Estimated by a model fitted to DFT

formula  method  separation work [J/m^2]
RuAl(100) [Pm-3m] with an Al(111) [Fm-3m] overlayer  estimated r2SCAN+rVV10  6.27
Zr3O(0001) [R-3c] with a Pa(110) [I4/mmm] overlayer  estimated r2SCAN+rVV10  3.71
TiH2(101) [I4/mmm] with a Tb(10-11) [P6_3/mmc] overlayer  estimated r2SCAN+rVV10  2.25
ZnCN2(110) [I-42d] with a KCuO2(010) [Cmcm] overlayer  estimated r2SCAN+rVV10  0.27